# Values estimated by a neural network for possibly hypothetical materials (not calculations)

* HgGaInSe4 (No. 82): ML-r2SCAN+rVV10 hole mass 0.7 m_e
* Hf0.96La0.04Ox glass: ML-r2SCAN+rVV10 (remark: a learned potential made the glass) density 9.4 g/cm³